| compound | symmetry | system | theory | remark | result |
|---|---|---|---|---|---|
| Cs4Ag2TeS2 | P21, no. 4 | tellurium-site iodine, in the growth that favours it most | ML-r2SCAN with HSE06 band edges | further charges may be stable | formation energy with Fermi level at valence band top (charge 0) 1.56 eV |
| La2Ti6In3Ga6Ag2Ge7 | P-62m, no. 189 | - | ML-DFT (r2SCAN) | - | lowest plasmon 14.5 eV |